Estimated by a model fitted to DFT

estimated DFT-HSE06 run on monoclinic ZrO2 [P21/c, no. 14], chromium interstitial defect next to substitutional lanthanum on the zirconium site finished: binding energy (positive if they attract) (between neutral defects) = 3.72 eV
surrogate DFT-HSE06 run on c-Si, hydrogen–vacancy pair (remark: shallow levels aren't counted) finished: transition level above valence band (+1/0) = 0.21 eV